Estimates from a network trained on simulations for possibly hypothetical materials (not first-principles results)

triclinic CsUH2Br8 [P-1] by ML-r2SCAN+rVV10 → effective mass of holes 15.1 m_e
Lu5Re2O12 [P1] by ML-r2SCAN → effective mass of holes 8.7 m_e
cubic Y3Dy2Al3O12 [Ia-3d] by ML-r2SCAN → effective mass of holes 3.4 m_e
orthorhombic K23Sc7TeBr48 [Pbcm] by ML-r2SCAN+rVV10 → effective mass of holes 14.6 m_e
tetragonal Mg3SiO [P4/mbm] by ML-HSE06 + spin-orbit coupling → effective mass of holes 0.192 m_e
K4HgAs2 [R-3m] by ML-r2SCAN+rVV10 → effective mass of holes 3.7 m_e
monoclinic Tl3Mn2US6 [C2/m] by ML-r2SCAN+rVV10 → effective mass of holes 1.60 m_e
KLiPuS3 [Cmcm] by ML-r2SCAN → effective mass of holes 2.19 m_e
monoclinic Ba2WF8 [C2/m] by ML-r2SCAN+U → effective mass of holes 24.0 m_e
orthorhombic BaCu(PO4)Cl [P212121] by ML-r2SCAN → effective mass of holes 6.7 m_e
monoclinic Li4SnCrO6 [C2] by ML-r2SCAN → effective mass of holes 5.6 m_e
Mn10Nb3Al2O23 [P1] by ML-r2SCAN+U → effective mass of holes 11.3 m_e
monoclinic TlCoBr4 [P21/c] by ML-r2SCAN+rVV10 → effective mass of holes 2.58 m_e
Na2CeIn2Se2S10 [Fdd2] by ML-r2SCAN+rVV10 → effective mass of holes 3.8 m_e
monoclinic Sr2SnSe4 [P21/c] by ML-r2SCAN+rVV10 → effective mass of holes 1.35 m_e
monoclinic LiP [P21/c] by ML-r2SCAN → effective mass of holes 0.72 m_e